Properties predicted by machine learning (not calculations):

ML-r2SCAN+rVV10 with HSE06 band edges gives Fd-3m C(111) on Pbam PbZrO3(001) a valence offset (film less substrate) of 0.75 eV. ML-r2SCAN gives the copper tantalum oxide CuTaO3 (R-3) a mean electron mass of 2.64 m_e. ML-HSE06 gives the Y_Ba defect in ordered Ba0.75Sr0.25O (Cmmm) (remark: further charges may be stable) a transition level above valence band (+1/0) of 3.45 eV. ML-r2SCAN+rVV10 gives PaHBr6 (P-1) a hole mass of 2.99 m_e. ML-r2SCAN gives BaThSb2 (R-3m) (at 300 K) an isotopically pure lattice thermal conductivity of 5.9 W/(m K). ML-HSE06 predicts that melt-quenched amorphous Ge0.07Sb0.14Se0.79 (remark: a learned potential made the glass) has a predicted gap without tail states of 1.83 eV. ML-HSE06 with spin–orbit coupling gives InP/ZnSe on GaAs(001) (remark: this method failed a lab check) an electron barrier from the first layer into the second of 0.33 eV. ML-r2SCAN+rVV10 with HSE06 band edges gives I23 Bi12SiO20(100) on R-3m Ge4As2Te7(0001) a valence offset (film less substrate) of -1.89 eV.